## BaZn2O3 [Immm], As on O's site
ML-r2SCAN with HSE06 band edges results
remark: further charges may be stable
(0/−1) CTL above the VBM: 1.67 eV

## VCa3N3 [#63], Si at the N position (Si_N)
ML-HSE06 results
remark: further charges may be stable
(0/−1) CTL above the VBM: 1.00 eV

## MoW2Se6 [#156], W vacancy (V_W)
ML-r2SCAN+rVV10 with HSE06 band edges results
remark: further charges may be stable
(0/−1) CTL above the VBM: 0.50 eV

## Be2GeSiAs4 [#82], In at the Ge position (In_Ge)
ML-r2SCAN with HSE06 band edges results
remark: further charges may be stable
(0/−1) CTL above the VBM: 0.03 eV

## Nb3TeBr7 [#156], H at an interstitial site (H_i)
ML-DD-RSH-CAM results
remark: further charges may be stable
(0/−1) CTL above the VBM: 1.54 eV

## CaH2P2O7 (calcium dihydrogen diphosphate) [#15], Li at the Ca position (Li_Ca)
ML-DD-RSH-CAM results
remark: further charges may be stable
(0/−1) CTL above the VBM: 3.46 eV

## Ag4V3Mg4AsO16 [#8], Cu at the Mg position (Cu_Mg)
ML-r2SCAN with HSE06 band edges results
remark: further charges may be stable
(0/−1) CTL above the VBM: 2.39 eV

## BaS3 (barium trisulfide) [#113], H at an interstitial site (H_i)
ML-HSE06 results
remark: further charges may be stable
(0/−1) CTL above the VBM: 1.14 eV